These calculated values have been blurred a little, so none is exact.

The approximate r2SCAN data give the lowest calculated energy vs. the NN pair (charge -4, separation 4.33 Å) for the N–vacancy complex (N(O)–Vac(Y)) in C-type yttrium(III) oxide (remark: N_O–v_Y(-4) may not be converged) as -0.6 eV.
Applied to the F–Nb complex (F(O)–Nb(Ti)) in rutile (titania) (remark: sensitive to the host's soft mode), approximate r2SCAN gives the lowest calculated energy vs. the NN pair (charge +2, separation 4.52 Å) as about -0.13 eV.
What does approximate r2SCAN give for the lowest calculated energy vs. the NN pair (charge -3, separation 4.22 Å) of the N–Sr complex (N(O)–Sr(Hf)) in hafnium dioxide (HfO2) (Pca2_1)? about -0.5 eV.
With exchange and correlation described by approximate r2SCAN, the lowest calculated energy vs. the NN pair (charge -2, separation 5.91 Å) for Zn on In's site next to Zn on In's site in zinc-blende InP (F-43m) is about -0.30 eV.
The short answer is that the approximate r2SCAN lowest calculated energy vs. the NN pair (charge +1, separation 4.37 Å) for the Ga–Ti complex (Ga(Al)–Ti(Al)) in 2H-aluminium nitride is 0.28 eV.
The lowest calculated energy vs. the NN pair (charge +1, separation 4.7 Å) obtained with approximate r2SCAN for the B–Se complex (B(Ga)–Se(As)) in zinc-blende gallium(III) arsenide (F-43m) is about -0.4 eV.
